Machine-learning estimates, not calculations

ThSe(100) on a WC(112̄0) substrate by surrogate r²SCAN+rVV10 → work of separation per unit area 2.77 J m-2
Ta₅Si₃(110) on a MgAl₂Se₄(0001) substrate by surrogate r²SCAN+rVV10 (remark: this method failed a lab check: work of separation) → work of separation per unit area 0.76 J m-2
TiAl(110) on a perovskite CaSnO₃(100) substrate by surrogate r²SCAN+rVV10 (remark: this method failed a lab check: work of separation) → work of separation per unit area 3.07 J m-2
Ag(100) on a LaH₂(110) substrate by surrogate r²SCAN+rVV10 → work of separation per unit area 1.35 J m-2
KLuS₂(101̄4) on an AgYTe₂(100) substrate by surrogate r²SCAN+rVV10 → work of separation per unit area 0.27 J m-2
AgBr(100) on a rhombohedral Al₂O₃(0001) substrate by surrogate r²SCAN+rVV10 → work of separation per unit area 0.93 J m-2
Zr(0001) on a Sr₂TiO₄(110) substrate by surrogate r²SCAN+rVV10 (remark: this method failed a lab check: work of separation) → work of separation per unit area 2.19 J m-2
RuAl(110)/FeB-structured TiSi(001) by surrogate r²SCAN+rVV10 (remark: this method has passed no lab check, and failed one on pairs that react) → interface separation energy 3.8 J m-2
Ti₃Al(101̄0) on a LaGaO₃(110) substrate by surrogate r²SCAN+rVV10 (remark: this method failed a lab check: work of separation) → work of separation per unit area 3.22 J m-2
Ti₃InN(100) on a HfRu(100) substrate by surrogate r²SCAN+rVV10 → work of separation per unit area 4.4 J m-2
Fm-3m NaF(100) on R-3m NaRhO2(10-14) by surrogate r²SCAN+rVV10 → work of separation per unit area 1.27 J m-2
Fm-3m Th(111) on Pm-3m TbHg(100) by surrogate r²SCAN+rVV10 → work of separation per unit area 2.45 J m-2
Cmcm TaB(010) on F-43m ZnS(110) by surrogate r²SCAN+rVV10 (remark: this method failed a lab check: work of separation) → work of separation per unit area 2.55 J m-2
HoTl(100) on a Ta₂C(101̄0) substrate by surrogate r²SCAN+rVV10 → work of separation per unit area 4.25 J m-2
VH₂(110) on a NaF(100) substrate by surrogate r²SCAN+rVV10 (remark: this method failed a lab check: work of separation) → work of separation per unit area 0.53 J m-2
LuTaO₄(010) on a Na₂O(111) substrate by surrogate r²SCAN+rVV10 → work of separation per unit area 0.55 J m-2